# Properties predicted by machine learning for materials that may not exist (not simulated directly)

According to ML-r2SCAN, AgAuF4 (Immm, no. 71) has a band gap E_g neglecting spin-orbit coupling (r2SCAN) of 1.59 eV.
At the ML-r2SCAN level, KScO2 (R-3m) shows a band gap E_g neglecting spin-orbit coupling (r2SCAN) of 4.30 eV.
According to ML-r2SCAN, Zn2SmFeO5 (P6_3/mmc, no. 194) (remark: 4f levels left out) has a band gap E_g neglecting spin-orbit coupling (r2SCAN) of 1.50 eV.
At the ML-r2SCAN level, Ca9Sb4Te10O5 (C2/m) shows a band gap E_g neglecting spin-orbit coupling (r2SCAN) of 0.69 eV.
According to ML-r2SCAN, Mg2Bi2O5 (P2_1/c, no. 14) has a band gap E_g neglecting spin-orbit coupling (r2SCAN) of 2.57 eV.
According to ML-r2SCAN, Tl2U3O8(TeO3)2 (P-1, no. 2) has a band gap E_g neglecting spin-orbit coupling (r2SCAN) of 2.07 eV.
At the ML-r2SCAN level, BaHgGeSe4 (Ama2, no. 40) shows a band gap E_g neglecting spin-orbit coupling (r2SCAN) of 1.64 eV.
According to ML-r2SCAN, CaYAgS3 (P2_1/m, no. 11) has a band gap E_g neglecting spin-orbit coupling (r2SCAN) of 1.24 eV.